Machine-learning estimates, not calculations

[ML-DFT-HSE06] ordered Hf₀.₅Zr₀.₅O₂ in Pc, #7, yttrium–phosphorus defect pair (YZr–PO), compositionally ordered alloy (remark: shallow levels aren't counted): (0/2-) defect level above the top of the valence band = 2.88 eV
[ML-predicted DFT-HSE06] monoclinic HfO2 in P21/c, Si on O's site next to interstitial O (remark: shallow levels aren't counted): (2+/0) defect level above the top of the valence band = 3.31 eV
[ML-DFT-HSE06] cubic Y₂O₃, zirconium–carbon defect pair (ZrY–CO) (remark: shallow levels aren't counted): (1+/0) defect level above the top of the valence band = 3.03 eV
[estimated DFT-HSE06] zinc-blende InP, gallium–carbon defect pair (GaIn–CIn) (remark: shallow levels aren't counted): (1+/1-) defect level above the top of the valence band = 1.32 eV
[ML-predicted DFT-HSE06] 4H-SiC in P63mc, Br on C's site next to interstitial C (remark: shallow levels aren't counted): (0/1-) defect level above the top of the valence band = 2.72 eV
[surrogate DFT-HSE06] baddeleyite (ZrO₂), carbon–barium defect pair (Cᵢ–Ba_Zr) (remark: shallow levels aren't counted): (1-/2-) defect level above the top of the valence band = 3.47 eV
[surrogate DFT-HSE06] alpha-quartz SiO₂, hydrogen–gallium defect pair (Hᵢ–Ga_Si) (remark: shallow levels aren't counted): (0/2-) defect level above the top of the valence band = 6.44 eV
[estimated DFT-HSE06] wurtzite GaN, lithium–niobium defect pair (Liᵢ–Nb_Ga) (remark: shallow levels aren't counted): (2+/1+) defect level above the top of the valence band = 2.13 eV
[ML-predicted DFT-HSE06] β-Ga₂O₃, nickel–carbon defect pair (Niᵢ–C_O) (remark: shallow levels aren't counted): (1+/0) defect level above the top of the valence band = 2.69 eV
[surrogate DFT-HSE06] diamond cubic Si, sodium–sulfur defect pair (Naᵢ–S_Si) (remark: shallow levels aren't counted): (2+/1+) defect level above the top of the valence band = 0.09 eV
[ML-DFT-HSE06] fluorite CaF₂, copper–gallium defect pair (Cuᵢ–Ga_F) (remark: shallow levels aren't counted): (1+/0) defect level above the top of the valence band = 5.12 eV
[estimated DFT-HSE06] wurtzite AlN in P6₃mc, #186, zirconium–iron defect pair (ZrAl–FeAl) (remark: shallow levels aren't counted): (1-/2-) defect level above the top of the valence band = 5.51 eV
[ML-DFT-HSE06] h-BN in P63/mmc, Be on B's site next to Sc on B's site (remark: shallow levels aren't counted): (0/1-) defect level above the top of the valence band = 1.69 eV
[estimated DFT-HSE06] α-Al₂O₃ in R-3c, #167, oxygen–beryllium defect pair (Oᵢ–Be_Al) (remark: shallow levels aren't counted): (1+/0) defect level above the top of the valence band = 1.16 eV
[ML-estimated DFT-HSE06] rhombohedral LaAlO₃ in R-3c, #167, iron–niobium defect pair (Feᵢ–Nb_Al) (remark: shallow levels aren't counted): (0/1-) defect level above the top of the valence band = 5.31 eV
[estimated DFT-HSE06] c-In₂O₃, sulfur–phosphorus defect pair (SO–PO) (remark: shallow levels aren't counted): (5+/3+) defect level above the top of the valence band = 1.12 eV
[ML-estimated DFT-HSE06] wurtzite ZnO, lithium–vacancy defect pair (Liᵢ–v_O) (remark: shallow levels aren't counted): (3+/1+) defect level above the top of the valence band = 1.14 eV
[surrogate DFT-HSE06] 2H-WSe₂ in P6₃/mmc, #194, hydrogen–titanium defect pair (Hᵢ–Ti_W) (remark: shallow levels aren't counted): (0/1-) defect level above the top of the valence band = 0.25 eV
[ML-predicted DFT-HSE06] romarchite (SnO), fluorine–carbon defect pair (Fᵢ–C_O) (remark: shallow levels aren't counted): (5+/3+) defect level above the top of the valence band = 0.24 eV